Approximate values: calculated results with some random noise added.

For a system consisting of crystalline AlCu on top of HfO2 (remark: a learned potential made the glass), the approximate DFT-r2SCAN unrelaxed work of separation is about 2.1 J m-2.
Approximate DFT-r2SCAN predicts the unrelaxed work of separation for crystalline NiPt on amorphous ZrO2 (remark: a learned potential made the glass) to be 1.64 J m-2.
For Cd3Rh on top of ZrO2 (remark: a learned potential made the glass), we find the approximate DFT-r2SCAN unrelaxed work of separation to be 1.0 J m-2.
Here the unrelaxed work of separation W_sep for monolayer PtTe2 in contact with Al (111) is given by approximate r²SCAN+rVV10 as 0.70 J m-2.
Property: unrelaxed work of separation; system: crystalline Nb3AlN4 on top of Al2O3 (remark: a learned potential made the glass); approximate DFT-r2SCAN value: 2.18 J m-2.
For the unrelaxed work of separation W_sep for monolayer SnO on PdBi2, the approximate r²SCAN+rVV10 value is 0.6 J m-2.
In this work, the unrelaxed work of separation W_sep for monolayer BiOBr in contact with TaN (100) at the approximate r²SCAN+rVV10 level is 0.40 J m-2.
